# A fitted model's guesses for possibly hypothetical materials

With ML-r²SCAN+rVV10, we obtain for Ca2PdV2O8 [#14] an enthalpy of formation of -2.62 eV per atom.